According to ML-DFT-r2SCAN, La$_8$In$_7$Ga$_4$Co$_2$Si (#1) has a single-crystal elastic constant C13 of 36 GPa.
According to ML-r2SCAN shifted to the HSE06 gap with spin–orbit coupling, NaLa$_2$LuO$_6$ (#225) has an ideal solar conversion efficiency of a 0.5 micron thick PV cell without phonon-assisted absorption of 2 %.
According to ML-DFT-r2SCAN, La$_5$Co$_2$Al$_3$ (#63) (remark: probably metallic, and in good metals electrons carry most of the heat) has a κ$_L$,min of 0.48 W m⁻¹ K⁻¹.
At the ML-r2SCAN+U level, YNi$_2$NbO$_6$ (#146) shows a phonon cutoff frequency of 758 cm^-1.
At the ML-DFT-r2SCAN level, Sr$_2$AgNb$_4$Sn$_3$ (#115) shows an imaginary part of the relative permittivity at 633 nm of 19.
At the ML-DFT-r2SCAN level, Ca3WN4 (Pmn21) shows a conduction-band effective mass along c of 1.4 m_e.
According to ML-DFT-r2SCAN, Ag$_2$GeSiSe$_4$ (#31) has an average longitudinal optical (LO) phonon energy of 19 meV.
At the ML-DFT-r2SCAN level, La$_2$PtIn$_3$ (#194) shows an ε″ (interband, 1.25 eV) of 30.
According to ML-DFT-r2SCAN, LaTeF (#187) has a single-crystal elastic constant C33 of 126 GPa.
According to ML-r2SCAN+rVV10 shifted to the HSE06 gap, Mg$_{12}$CdHg$_2$Te$_5$Se$_{10}$ (#156) has a n(E ⊥ c) at 589 nm of 2.6.
At the ML-DFT-r2SCAN level, BaAl$_3$Bi$_2$Pt (#174) shows a total DOS at the Fermi energy of 0.29 per eV per atom.
At the ML-r2SCAN shifted to the HSE06 gap level, K$_3$TmU$_2$O$_9$ (#164) shows a photon energy at which the direct absorption coefficient reaches 10 μm⁻¹ of 4.5 eV.
At the ML-r2SCAN+rVV10 shifted to the HSE06 gap level, CsAcSe2 (R-3m) shows a refractive index at 589 nm of 2.3.
At the ML-r2SCAN with spin–orbit coupling level, CsPbBrCl$_2$ (#127) shows a spin splitting Δ$_{CB}$ of 0 meV.
According to ML-DFT-HSE06, GaF4 (I41/amd) has a birefringence δ of 0.10.
At the ML-DFT-r2SCAN level, Ti2MnPtRh2Al2 (P-4m2) shows a spectral width of the indefinite-permittivity range of 0.00 eV.